Surrogate-model predictions

## 4H-carborundum (P63mc), Si-vacancy-assisted migration of Si-site Ta, charge state +2
ML-predicted HSE results
migration barrier: 5.66 eV